Li3CuS8 (R-3) by ML-r²SCAN => shear modulus μ 26 GPa